Calculated results with some random noise added

We ran approximate HSE06 on the C_O-Sr_Hf pair in m-HfO2 (remark: the host may rearrange around C_O–Sr_Hf(+1)) and found that its ε(+1/-1) − E_V is 3.17 eV. We ran approximate HSE06 on substitutional N on the O sublattice next to an Y atom occupying a La site in hexagonal La2O3 (remark: the host may rearrange around N_O–Y_La(+2)) and found that its +2/0 level, VBM-referenced is 2.2 eV. When the V_Cd-V_Cd complex in zinc-blende CdTe is calculated with approximate HSE06 (remark: v_Cd–v_Cd(0) can rearrange into a lower defect; the host may rearrange around v_Cd–v_Cd(0); v_Cd–v_Cd can rearrange into a lower defect), the location of ε(0/-2) above the valence band edge is 0.76 eV. When O on the C sublattice adjacent to the As-on-C substitution in diamond is calculated with approximate HSE06 (remark: As_C–O_C(0) has rearranged away from the named sites; As_C–O_C(-1) is lower with its parts further apart), the 0/-1 thermodynamic level (from VBM) is 3.61 eV. We ran approximate HSE06 on substitutional B on the Si site and a single Li interstitial side by side in α-quartz SiO2 and found that its thermodynamic charge transition level (+1/0) from the valence band is 0.84 eV. We ran approximate HSE06 on the Sn_Zn-Sn_Zn pair in wurtzite ZnO (remark: at or just beyond a band edge in HSE06) and found that its energy of the +2/0 transition above the valence band top is 2.37 eV. We ran approximate HSE06 on the O monovacancy in the first coordination shell of a single Si atom replacing Al in sapphire (Al2O3) (remark: Si_Al–v_O can rearrange into a lower defect) and found that its location of ε(+3/+2) above the valence band edge is 3.24 eV. We ran approximate HSE06 on substitutional Be on the Al site immediately neighbouring substitutional Zn on the Al site in wurtzite AlN and found that its ε(-1/-2) referenced to the valence band edge is 1.77 eV.